Estimated by a model fitted to DFT

crystal; case; functional; binding energy of the complex for Fermi level in the middle of the gap (positive means attraction) [eV]
monoclinic HfO2; La_Hf–F_i; ML-estimated HSE06; 0.43